compound  space group  functional  resistivity times mean free path along worst axis [×10⁻¹⁶ Ω m²]
Pt$_4$Ge$_3$Te  P2$_1$/c  ML-r2SCAN  31.0